Learned estimates of DFT results for possibly hypothetical materials

orthorhombic Ba₄CaZnTe₂O₄ (space group Pbcn) by ML-r2SCAN -> bulk elastic modulus 52 GPa
trigonal K₃Mg₂Cu₂As₄ (space group P-3m1) by ML-r2SCAN -> bulk elastic modulus 38.2 GPa
orthorhombic Hf₃GeO₅ (space group Cmcm) by ML-r2SCAN -> bulk elastic modulus 184 GPa
orthorhombic CsKLi₄Sb₂ (space group Pmm2) by ML-r²SCAN+rVV10 -> bulk elastic modulus 17.6 GPa
tetragonal Nb₄MnSi₃ (space group I4/mcm) by ML-r2SCAN -> bulk elastic modulus 188 GPa
BaMgPb11 (space group C2/m) by ML-r²SCAN+rVV10 -> bulk elastic modulus 40.8 GPa
cubic V₆TiPd (space group Pm-3) by ML-r2SCAN -> bulk elastic modulus 176 GPa
tetragonal CaCu₂O₄ (space group I4₁/a) by ML-r2SCAN -> bulk elastic modulus 133 GPa